* PbRe on amorphous HfO2: ML-r2SCAN (remark: a learned potential made the glass) unrelaxed work of separation 0.2 J/m2
* TlV on a zirconia substrate, interfacial oxygen 2 nm⁻²: ML-r2SCAN (remark: a learned potential made the glass) unrelaxed work of separation 1.6 J/m2
* Fe3Tl on an alumina substrate: ML-r2SCAN (remark: a learned potential made the glass) unrelaxed work of separation 0.4 J/m2
* crystalline TaBeN2 on amorphous Al2O3: ML-r2SCAN (remark: a learned potential made the glass) unrelaxed work of separation 1.8 J/m2